Estimates, from a fitted model

For each compound: ML-estimated high-frequency permittivity; ML-estimated bulk modulus K [GPa]
LiCuF3 2.4, 56
NbNi2O2F5 3.0, 80
TmTaO4 (P2/c) 4.3, 160
EuBe2P2 (P-3m1) 10, 72
Mn7AlO12 6.0, 180
TbVS4 7.2, 61
Cs0.7885K0.0415Co1.72Se2 6.3, 29
I3N 7.1, 8